These calculated values have been blurred a little, so none is exact

| Compound | Symmetry | System | Method | Remark | Result |
|---|---|---|---|---|---|
| diamond cubic Si | Fd-3m | Zn on Si's site next to Zn on Si's site | approximate HSE06 | - | binding energy (positive if they attract) (Zn_Si(-1) + Zn_Si(-1) → Zn_Si–Zn_Si(-2)) 1.54 eV |
| HfSiO4 | I41/amd | B on Si's site next to P on Si's site | approximate HSE06 | - | binding energy (positive if they attract) (B_Si(-1) + P_Si(+1) → B_Si–P_Si(0)) 0.29 eV |
| hexagonal lanthanum(III) oxide | - | Ge–Hf defect pair (GeLa–HfLa) | approximate HSE06 | - | binding energy (positive if they attract) (Ge_La(+1) + Hf_La(+1) → Ge_La–Hf_La(+2)) 0.22 eV |
| rutile tin(IV) oxide | P42/mnm, No. 136 | Zn–Zn defect pair (ZnSn–ZnSn) | approximate HSE06 | the host may rearrange around Zn_Sn–Zn_Sn(+2) | binding energy (positive if they attract) (Zn_Sn(+1) + Zn_Sn(+1) → Zn_Sn–Zn_Sn(+2)) 1.33 eV |
| indium gallium zinc oxide (InGaZnO4) | P2/m, No. 10 | F–F defect pair (F_i–F_i), alloy with ordered site occupancy | approximate HSE06 | F_i can rearrange into a lower defect | binding energy (positive if they attract) (F_i(-1) + F_i(-1) → F_i–F_i(-2)) 0.36 eV |
| wurtzite zinc monoxide | P63mc, No. 186 | Cl–vacancy defect pair (ClO–VO) | approximate HSE06 | - | binding energy (positive if they attract) (between neutral defects) 0.18 eV |
| zinc-blende SiGe | F-43m | P on Si's site next to P on Si's site, an ordered alloy | approximate HSE06 | P_Si–P_Si can rearrange into a lower defect; P_Si(+1) can rearrange into a lower defect | binding energy (positive if they attract) (between neutral defects) 0.22 eV |
| monoclinic hafnium dioxide | P21/c, No. 14 | C–Nb defect pair (CO–NbHf) | approximate HSE06 | C_O–Nb_Hf(+5) may not be converged | binding energy (positive if they attract) (C_O(+4) + Nb_Hf(+1) → C_O–Nb_Hf(+5)) -0.56 eV |